a Zn0.75Cd0.1875Mg0.0625S0.125Se0.875/GaAsSb (Sb fraction 0.75) heterostructure (substrate: GaSb(001)) was studied in ML-HSE06+SOC (remark: this method failed a lab check), where its hole barrier from the first layer into the second equals -1.27 eV.
P6422 TaSi2(10-10) on Cmcm BaZnOS(010) was studied in ML-r2SCAN+rVV10 with HSE06 band edges (remark: this method failed a lab check), where its electron barrier equals 0.62 eV.
MoSc3N4 in P-1, triclinic was studied in ML-r2SCAN, where its formation energy equals -1.78 eV per atom.
iron palladium (001) on silver metasilicate (001) was studied in ML-r2SCAN+rVV10 (remark: this method failed a lab check), where its work of separation equals 2.71 J/m².
Ca3Mg2Ge2WO12 in I41/acd was studied in ML-r2SCAN, where its hole mass equals 6.7 m_e.
Within ML-r2SCAN, a largely disordered ScV gate on a-HfO2, with 7 O/nm² at the interface (remark: a learned potential made the glass; this method failed a lab check) is found to have an effective work function of 3.38 eV.
monolayer WSSe (S side down)/vanadium(100) was studied in ML-r2SCAN+rVV10 with HSE06 band edges (remark: this method failed a lab check), where its electron barrier equals 0.95 eV.
Interstitial H in PbS in Fm-3m was studied in ML-HSE06 (remark: further charges may be stable), where its transition level above valence band (+1/0) equals 0.76 eV.